ML-r2SCAN+U predicts that Co<sub>4</sub>Cd<sub>4</sub>Ti<sub>3</sub>HfEu<sub>4</sub>O<sub>24</sub> in P2<sub>1</sub>, no. 4 has a K<sub>0</sub> of 179 GPa.
ML-r2SCAN+rVV10 with HSE06 band edges gives K(110) on an orthorhombic perovskite-type LaScO<sub>3</sub>(001) substrate an n-SBH of 1.51 eV.
ML-hybrid DFT (HSE06) predicts that the (010) surface plane of ZnTmCsTe<sub>3</sub> in Cmcm, no. 63 (from the bulk band edges) (remark: 4f levels left out) has an ionization energy of 2.93 eV.
ML-r2SCAN with HSE06's shift gives amorphous Ge16Sb47Sn11S26 (remark: a learned potential made the glass; this method failed a lab check) a predicted Tauc gap of 0.27 eV.
ML-r2SCAN+rVV10 with HSE06 band edges gives a film of tetragonal TiAl<sub>3</sub>(001) on rhombohedral IrF<sub>3</sub>(01-12), coincidence cell 2 (remark: this method failed a lab check) an n-SBH of 2.29 eV.
ML-DFT (r2SCAN) predicts that the c-BN(110)–YRh<sub>2</sub> interface has an interface energy E<sub>int</sub> of 3.49 J m⁻².
an ML model of a dielectric-dependent hybrid+SOC predicts that KNbO3/SrZr0.75Ti0.25O3 on SrZr0.75Hf0.25O3(001) (remark: this method failed a lab check) has an electron barrier from KNbO<sub>3</sub> into SrZr<sub>0.75</sub>Ti<sub>0.25</sub>O<sub>3</sub> of 1.45 eV.
ML-r2SCAN+rVV10 with HSE06 band edges predicts that the cubic SrS(100)/orthorhombic Bi<sub>2</sub>GeO<sub>5</sub>(110) interface has a hole barrier from SrS into Bi<sub>2</sub>GeO<sub>5</sub> of 1.25 eV.
ML-DFT (r2SCAN) predicts that the 4H-SiC(0001)–Pd interface has an interface energy E<sub>int</sub> of -0.74 J m⁻².
ML-r2SCAN+rVV10 gives AlHgCaNaS<sub>4</sub> in Pc, no. 7 a rigidity modulus of 12.5 GPa.
ML-r2SCAN+rVV10 predicts that monolayer arsenene on Mo(111) has a work per unit area to rigidly separate the interface of 4.41 J m⁻².
ML-DFT (r2SCAN) gives Zn<sub>3</sub>Np<sub>2</sub>Li<sub>6</sub>F<sub>20</sub> in P4<sub>1</sub>22, no. 91 a rigidity modulus of 31.6 GPa.
ML-r2SCAN+rVV10 with HSE06 band edges predicts that In on Cd's site in Cd4OS3 in Pmn21 (remark: further charges may be stable) has a transition level ε(1+/0) measured from the VBM of 1.76 eV.
ML-r2SCAN+rVV10 predicts that SrKI<sub>2</sub>Br in Cmcm, no. 63 has a predicted E<sub>gap</sub> of 4.23 eV.
ML-r2SCAN+rVV10 with HSE06 band edges gives Pnma GeS(001) on Fddd BaAu2P4(001) a hole barrier from GeS into BaAu<sub>2</sub>P<sub>4</sub> of -0.28 eV.
ML-DFT (r2SCAN) predicts that Ru<sub>3</sub>Bi<sub>2</sub>Ga<sub>3</sub>La<sub>3</sub>Sr<sub>3</sub> in Pbam, no. 55 has a predicted E<sub>gap</sub> of 0.00 eV.
ML-r2SCAN+rVV10 gives K(110) on a zircon-type ZrSiO<sub>4</sub>(101) substrate (remark: this method failed a lab check) a W<sub>sep</sub> of 0.86 J m⁻².
an ML model of a dielectric-dependent hybrid+SOC gives β-Al0.75Ga1.25O3/β-AlGaO3 on β-AlLu0.25Ga0.75O3(−201) (remark: this method failed a lab check) an electron barrier from β-Al<sub>0.75</sub>Ga<sub>1.25</sub>O<sub>3</sub> into β-AlGaO<sub>3</sub> of 0.27 eV.
ML-r2SCAN+rVV10 predicts that a TiO<sub>2</sub>(101) (I4<sub>1</sub>/amd)/rhombohedral LaSb<sub>5</sub>O<sub>12</sub>(10-14) stack (remark: this method failed a lab check) has a W<sub>sep</sub> of 1.12 J m⁻².
ML-r2SCAN+rVV10 with HSE06 band edges predicts that Cmcm Sr2Ta2O7(010) on P4/nmm SnO(001) has a hole barrier from Sr<sub>2</sub>Ta<sub>2</sub>O<sub>7</sub> into SnO of -3.12 eV.
ML-DFT (r2SCAN) predicts that Cr in Ag at 850 K has a ΔG<sub>seg</sub> (bulk → GB) of -0.03 eV.
ML-DFT (r2SCAN) gives the (0001) surface plane of Mn<sub>5</sub>VB<sub>4</sub> in P-3m1, no. 164 a work function φ of 4.25 eV.
an ML model of a learned potential gives a-Si<sub>0.69</sub>Ta<sub>0.21</sub>Al<sub>0.1</sub>O<sub>1.03</sub>N<sub>0.69</sub> a density ρ of 3.97 g/cm3.
ML-r2SCAN with HSE06's shift gives a-SiO<sub>2</sub>-B<sub>2</sub>O<sub>3</sub>-Al<sub>2</sub>O<sub>3</sub>-In<sub>2</sub>O<sub>3</sub> (molar ratio 75:8.8:8.8:7.5) (remark: a learned potential made the glass; this method failed a lab check) a predicted Tauc gap of 5.17 eV.